Formula, Space group, Method, E_f [eV per atom]
monoclinic Ba₂AuGa, P2₁/m, ML-r2SCAN, -0.58